Compound, Space group, Case, Functional, Remark, Result
SrMgTi2O6 (strontium magnesium titanium oxide), R-3m, calculated at 300 K, ML-r²SCAN, -, isochoric heat capacity 2.62 MJ/(m³ K)
Pd4AgAl intermetallic, C2/m, -, ML-r²SCAN, -, unscreened plasma energy of free electrons 6.08 eV
As2HfNb3P2, P3m1, -, ML-r²SCAN, -, elastic constant (C13) 125 GPa
Pr2NiPt3 intermetallic, R-3m, -, ML-r²SCAN, 4f moments left out, net magnetic moment 0.000 μB per atom